Estimated by a model fitted to DFT

Within surrogate r2SCAN+rVV10, Ibam Ba2ZnAs2(010) on Fm-3m NaCl(110) is found to have a work of separation of 0.45 J/m². Within surrogate r2SCAN+rVV10, a TiIr₃(100)/SrHBr(001) stack (remark: this method failed a lab check: work of separation) is found to have a work of separation of 0.53 J/m². Within surrogate r2SCAN+rVV10, a Na(110)/RuAl(110) stack is found to have a work of separation of 1.45 J/m². Within surrogate r2SCAN+rVV10, a CaO(100)/cubic GaN(100) stack is found to have a work of separation of 1.45 J/m². Within surrogate r2SCAN+rVV10, a Cu₃Al(100)/TiTc(110) stack is found to have a work of separation of 3.92 J/m². a NiBr₂(0001)/BaMg₂Sb₂(0001) stack was studied in surrogate r2SCAN+rVV10, where its work of separation equals 0.33 J/m². Within surrogate r2SCAN+rVV10, a LaGa₂(10-12)/Ir(100) stack is found to have a work of separation of 4.04 J/m². Within surrogate r2SCAN+rVV10, a KZnF₃(110)/HfGeTe₄(010) stack is found to have a work of separation of 0.29 J/m².